Predictions of a model fitted to DFT for known or invented materials (not calculations):

* HfTaFeCo (space group F-43m): ML-DFT (r2SCAN) bulk resistivity × electron mean free path 13 ×10⁻¹⁶ Ω m²
* Ni₃K₂Sb₄O₂₀ (space group I4mm): ML-DFT (r2SCAN) bulk resistivity × electron mean free path 175 ×10⁻¹⁶ Ω m²
* Ba2YReO6 (space group Fm-3m): ML-DFT (r2SCAN) bulk resistivity × electron mean free path 32 ×10⁻¹⁶ Ω m²
* Ba3YFe2O8 (space group Immm): ML-r2SCAN+U bulk resistivity × electron mean free path 79 ×10⁻¹⁶ Ω m²
* filled skutterudite Pt₄CeGe₁₂: ML-DFT (r2SCAN) bulk resistivity × electron mean free path 21 ×10⁻¹⁶ Ω m²
* Co₃Mn₂Y (space group Cmcm): ML-DFT (r2SCAN) bulk resistivity × electron mean free path 23 ×10⁻¹⁶ Ω m²
* Mn₂TaLi₂Se₂S₄ (space group C2/m): ML-DFT (r2SCAN) bulk resistivity × electron mean free path 59 ×10⁻¹⁶ Ω m²
* RuTbB₂ (space group Pnma): ML-DFT (r2SCAN) bulk resistivity × electron mean free path 23 ×10⁻¹⁶ Ω m²
* NbNi3Au2 (space group Cmmm): ML-DFT (r2SCAN) bulk resistivity × electron mean free path 17 ×10⁻¹⁶ Ω m²
* AgCu₆Ba₅ (space group Cccm): ML-DFT (r2SCAN) bulk resistivity × electron mean free path 29 ×10⁻¹⁶ Ω m²
* Al₄GeSb (space group C2/m): ML-DFT (r2SCAN) bulk resistivity × electron mean free path 13 ×10⁻¹⁶ Ω m²
* Hf₃Rh₃Sc₂ (space group Pm): ML-DFT (r2SCAN) bulk resistivity × electron mean free path 21 ×10⁻¹⁶ Ω m²
* Cu₃SiTe₄ (space group I-42m): ML-r2SCAN+rVV10 bulk resistivity × electron mean free path 25 ×10⁻¹⁶ Ω m²
* In₃Sc₂Sr (space group Cmmm): ML-DFT (r2SCAN) bulk resistivity × electron mean free path 23 ×10⁻¹⁶ Ω m²
* RhPtAl₂Ca (space group Cmme): ML-DFT (r2SCAN) bulk resistivity × electron mean free path 15 ×10⁻¹⁶ Ω m²
* CaVAl4 (space group Pmma): ML-DFT (r2SCAN) bulk resistivity × electron mean free path 27 ×10⁻¹⁶ Ω m²
* Y4CoAl (space group C2/c): ML-DFT (r2SCAN) bulk resistivity × electron mean free path 36 ×10⁻¹⁶ Ω m²
* ZrAu5Ti4 (space group Immm): ML-DFT (r2SCAN) bulk resistivity × electron mean free path 15 ×10⁻¹⁶ Ω m²
* Y4InTe2Se (space group P2/m): ML-r2SCAN+rVV10 bulk resistivity × electron mean free path 26 ×10⁻¹⁶ Ω m²
* ordered CrCuTe₀.₅Se₃.₅ (space group P2₁/m): ML-r2SCAN+rVV10 bulk resistivity × electron mean free path 46 ×10⁻¹⁶ Ω m²
* Y3Sb2S (space group P-3m1): ML-DFT (r2SCAN) bulk resistivity × electron mean free path 28 ×10⁻¹⁶ Ω m²
* Ga₄CuLa₅ (space group P4/mmm): ML-DFT (r2SCAN) bulk resistivity × electron mean free path 22 ×10⁻¹⁶ Ω m²
* Zn₂₃Pt₈Ca (space group Pbam): ML-DFT (r2SCAN) bulk resistivity × electron mean free path 18 ×10⁻¹⁶ Ω m²
* Mn₂Y₅O₁₂ (space group C2/m): ML-DFT (r2SCAN) bulk resistivity × electron mean free path 85 ×10⁻¹⁶ Ω m²
* Pt₆NiCoMn₈ (space group Cmcm): ML-DFT (r2SCAN) bulk resistivity × electron mean free path 26 ×10⁻¹⁶ Ω m²
* NiAl₇Nb₂Ti₅ (space group I4/mmm): ML-DFT (r2SCAN) bulk resistivity × electron mean free path 19 ×10⁻¹⁶ Ω m²
* CaPd2Zn9 (space group I41/amd): ML-DFT (r2SCAN) bulk resistivity × electron mean free path 16 ×10⁻¹⁶ Ω m²
* Hg₃CuPd₅ (space group P-31m): ML-DFT (r2SCAN) bulk resistivity × electron mean free path 14 ×10⁻¹⁶ Ω m²
* Ru₂VO₆ (space group Cmmm): ML-r2SCAN+U bulk resistivity × electron mean free path 30 ×10⁻¹⁶ Ω m²
* Rh₁₆Ir₄In₇Ca₉Sr₂ (space group P1): ML-DFT (r2SCAN) bulk resistivity × electron mean free path 27 ×10⁻¹⁶ Ω m²
* Sn₂Ag₆Sr (space group P4/mmm): ML-DFT (r2SCAN) bulk resistivity × electron mean free path 17 ×10⁻¹⁶ Ω m²
* Mn₅Pd₆Ti (space group Cmmm): ML-DFT (r2SCAN) bulk resistivity × electron mean free path 24 ×10⁻¹⁶ Ω m²